ML estimates

Formula	Symmetry	Functional	Formation energy [eV per atom]
Hf3Zr5O15	P1	ML-r²SCAN	-3.66
tetragonal AmNp₃P₆Os₂O₂₄	P4mm, tetragonal	ML-r²SCAN	-2.58
orthorhombic Ca₅AsN₅	Pbcm, orthorhombic	ML-r²SCAN	-0.97
Bi4TiSi5O18	Pm	ML-HSE	-2.32
triclinic Pd₂AlAsSe₃	P1, triclinic	ML-HSEsol	-0.55
tetragonal Ta₂Ir₂AlSb	P4̄m2, tetragonal	ML-r2SCAN+rVV10	-0.70
tetragonal Li₂CuPSe₄	I4̄, tetragonal	ML-HSE06+D3	-0.66
orthorhombic BaNaInS₃	Pna2₁, orthorhombic	ML-r2SCAN+rVV10	-1.54
orthorhombic Nb₄AlC₂	Pmm2, orthorhombic	ML-r²SCAN	-0.54
tetragonal Ac₁₀Se₁₉	P4₂/n, tetragonal	ML-r2SCANh	-2.16
rhombohedral Ba₂PdGa	R3m, rhombohedral	ML-r2SCAN+rVV10	-0.51
monoclinic Zn₄ZrCu	C2/m, monoclinic	ML-r²SCAN	-0.19
monoclinic Ta₈AlGeB₃	P2/m, monoclinic	ML-r²SCAN	-0.54
YInGaPd	I4/mmm	ML-r2SCAN+rVV10	-0.76
orthorhombic YV₂Tc₃	Cmmm, orthorhombic	ML-r²SCAN	-0.18
monoclinic Sc₃FeNi₂Ge₃O₁₄	C2/c, monoclinic	ML-r2SCAN+U	-2.46